Surrogate-model predictions

{"formula": "Pm3̄m RuAl(100)/Pm3̄n Mo₃Ge(100) stack", "xc": "ML-predicted r2SCAN+rVV10", "ideal work of separation (W_sep) [J m-2]": 5.85}
{"formula": "R-3m Bi(0001) on Fd-3m HfMo2(100)", "xc": "ML-predicted r2SCAN+rVV10", "ideal work of separation (W_sep) [J m-2]": 2.3}
{"formula": "Fd-3m LiGa(111) on Fm-3m CeO2(111)", "xc": "ML-predicted r2SCAN+rVV10", "remark": "this method failed a lab check: work of separation", "ideal work of separation (W_sep) [J m-2]": 1.28}
{"formula": "P4̄3n Ag₃PO₄(100)/Pca2₁ PtGeSe(010) stack", "xc": "ML-predicted r2SCAN+rVV10", "ideal work of separation (W_sep) [J m-2]": 1.19}